Surrogate-model predictions

LaSb5O12(10-14) (R-3m) covered by CuI(110) (F-43m) | surrogate r2SCAN+rVV10 | interfacial work of separation: 0.7 J m-2
WSe2(0001) (P6_3/mmc) covered by Co2MnSi(111) (Fm-3m) | surrogate r2SCAN+rVV10 (remark: this method failed a lab check: work of separation) | interfacial work of separation: 1.1 J m-2
NbAu2(11-20) (P6/mmm) covered by CuS2(100) (Pa-3) | surrogate r2SCAN+rVV10 | interfacial work of separation: 2.3 J m-2
Fd-3m LaRu2(111) on P63/mmc Cd(10-10) | surrogate r2SCAN+rVV10 | interfacial work of separation: 2.3 J m-2
Ta(100) (Im-3m) covered by TiSi2(001) (Fddd) | surrogate r2SCAN+rVV10 | interfacial work of separation: 4.2 J m-2
Nb3Sn(110) (Pm-3n) covered by Mo2B(101) (I4/mcm) | surrogate r2SCAN+rVV10 | interfacial work of separation: 5.7 J m-2
Zr3O(10-11) (R-3c) covered by Mo5Si3(101) (I4/mcm) | surrogate r2SCAN+rVV10 | interfacial work of separation: 3.7 J m-2
Si(110) (Fd-3m) covered by HoTl(110) (Pm-3m) | surrogate r2SCAN+rVV10 (remark: this method failed a lab check: work of separation) | interfacial work of separation: 2.6 J m-2
Zr(10-10) (P6_3/mmc) covered by LiZn(110) (Fd-3m) | surrogate r2SCAN+rVV10 | interfacial work of separation: 2.4 J m-2
BAs(110) (F-43m) covered by MnAl(001) (P4/mmm) | surrogate r2SCAN+rVV10 (remark: this method failed a lab check: work of separation) | interfacial work of separation: 2.7 J m-2
Hf2S(0001) (P6_3/mmc) covered by Cd(0001) (P6_3/mmc) | surrogate r2SCAN+rVV10 | interfacial work of separation: 2.4 J m-2
Ac(111) (Fm-3m) covered by Ta3Al2C(110) (P4_132) | surrogate r2SCAN+rVV10 | interfacial work of separation: 2.5 J m-2
Na(110) on SrF2(110) (fluorite type) | surrogate r2SCAN+rVV10 (remark: this method failed a lab check: a work of adhesion's change between two substrates) | interfacial work of separation: 0.5 J m-2
ScTaO4(110) (P2/c) covered by GeTe(11-20) (R3m) | surrogate r2SCAN+rVV10 | interfacial work of separation: 0.5 J m-2
PrNbO4(22-1) (C2/c) covered by BaCl2(001) (Pnma) | surrogate r2SCAN+rVV10 | interfacial work of separation: 0.8 J m-2
P63/mmc Sr(0001) on Fm-3m Al(100) | surrogate r2SCAN+rVV10 | interfacial work of separation: 1.5 J m-2